Crystal  Space group  Case  Functional  Remark  Result
a-HfO2/crystalline Cr3IrN4 interface  -  -  ML-r2SCAN  a learned potential made the glass  ideal work of separation with unrelaxed surfaces 2.12 J/m²
LaAl0.75Sc0.25O3/KTa0.5Nb0.5O3 on GdScSe3(001)  -  -  an ML model of a dielectric-dependent hybrid+SOC  this method failed a lab check  conduction band lineup (KTa0.5Nb0.5O3 measured from LaAl0.75Sc0.25O3) -2.74 eV
1L InSe contacted by Ag(111)  -  -  ML-r2SCAN+rVV10  -  work of separation without relaxation 0.59 J/m²
TmCrO4  I4122, no. 98  (100) face, from the bulk band edges  ML-HSE06  4f levels left out  IP 7.05 eV
Zr2W2O7  Fd-3m, no. 227  300 K  ML-r2SCAN+U  -  κL (isotopically pure) 3.3 W/(m K)
TaNbO3F3  Cc  -  ML-r2SCAN  -  plasma energy 2.41 eV
Ca2RhAl  R3m, no. 160  -  ML-r2SCAN  -  bulk modulus K 31.8 GPa
Ca2LaNbO6  R3  Er on Ca's site  ML-HSE06  further charges may be stable; 4f levels left out  (1+/0) level relative to the valence band maximum 4.46 eV
Y3BeCrTe7  P63  -  ML-HSE06  -  predicted energy band gap 0.67 eV
HfMn2ZnCo2Cu2  F-43m  -  ML-r2SCAN  -  predicted energy band gap 0.00 eV
amorphous SiO2–Y2O3–TiO2 (93.9 mol% SiO2, 2 mol% Y2O3, 4.1 mol% TiO2)  -  -  ML-r2SCAN  a learned potential made the glass  ΔE_form -2.96 eV atom⁻¹
beryllium oxide  P63mc, no. 186  300 K  ML-r2SCAN  -  κL (isotopically pure) 279 W/(m K)
Y3LaBi4  Cmmm  -  ML-r2SCAN, quasi-harmonic to first order  -  r²SCAN orientation-averaged coefficient of linear thermal expansion at 300 K 10.8 10⁻⁶/K
AlZrAuGa  F-43m, no. 216  (100) face  ML-r2SCAN  -  surface energy 1.25 J/m²
melt-quenched amorphous Sn22.9Zn7.4La6.6O63.1  -  -  ML-r2SCAN  a learned potential made the glass  static dielectric constant 16.2
melt-quenched amorphous LaSe (atomic ratio La:Se = 59:41)  -  -  ML-r2SCAN  a learned potential made the glass  static dielectric constant 22.0